Formula  Symmetry  Method  Minimum unscreened plasma energy over polarizations [eV]
BaMn2Ge  No. 63  ML-r2SCAN  0.88